Surrogate-model predictions for materials that may not exist (not first-principles results).

ZrYbInSb2 [R-3m] by ML-r2SCAN+rVV10 → bulk elastic modulus 59 GPa
Sc2CuGa9 [P4/mmm] by ML-r²SCAN → bulk elastic modulus 84 GPa
monoclinic Cu2NiSe3 [Cc] by ML-r²SCAN → bulk elastic modulus 75 GPa
Hf3Nb2Fe4CuAs5 [I-4m2] by ML-r²SCAN → bulk elastic modulus 156 GPa
trigonal InTa3Nb15Sb10Te31 [P3m1] by ML-r2SCAN+rVV10 → bulk elastic modulus 73 GPa
tetragonal Mg2ZrNbCo8P8 [P4/mmm] by ML-r²SCAN → bulk elastic modulus 185 GPa
orthorhombic ordered ZnS0.8Se0.2 [Imm2] by ML-r2SCAN+rVV10 → bulk elastic modulus 78 GPa
orthorhombic Ca3Pt3Al [Cmcm] by ML-r²SCAN → bulk elastic modulus 80 GPa
Ti2GeO2 [P63/mmc] by ML-r²SCAN → bulk elastic modulus 163 GPa
Ag24Mn3SnCl32 [I4/mmm] by ML-r2SCAN+U → bulk elastic modulus 44.6 GPa
hexagonal Sc3Ag4Ge2 [P-62m] by ML-r²SCAN → bulk elastic modulus 99 GPa
triclinic C11H11NO4 [P-1] by ML-r²SCAN → bulk elastic modulus 13.5 GPa
orthorhombic Y2Pt4Al3Sn [Pmc2_1] by ML-r²SCAN → bulk elastic modulus 134 GPa
triclinic CeTh21P30 [P-1] by ML-r2SCAN+rVV10 → bulk elastic modulus 100 GPa
rhombohedral ordered BeTe0.8Se0.2 [R3m] by ML-r2SCAN+rVV10 → bulk elastic modulus 64 GPa
hexagonal gadolinium orthogallate [P6_3/mmc] by ML-r²SCAN → bulk elastic modulus 179 GPa
triclinic Cs5N2TeS6 [P-1] by ML-r²SCAN → bulk elastic modulus 10.4 GPa
monoclinic Mn2TiS4 [C2/m] by ML-r2SCAN+rVV10 → bulk elastic modulus 69 GPa
tetragonal copper(I) sulfide [P42_12] by ML-r²SCAN → bulk elastic modulus 88 GPa
hexagonal HgMo3S6 [P-6m2] by ML-r2SCAN+rVV10 → bulk elastic modulus 47.7 GPa
tetragonal Nd4InTe3 [I4/mmm] by ML-r²SCAN → bulk elastic modulus 58 GPa
C10H10HgI2N4 [P-1] by ML-r2SCAN+rVV10 → bulk elastic modulus 12.1 GPa
orthorhombic zinc sulfate [Pnma] by ML-r²SCAN → bulk elastic modulus 79 GPa
monoclinic Co5V4O12 [C2/c] by ML-r2SCAN+U → bulk elastic modulus 182 GPa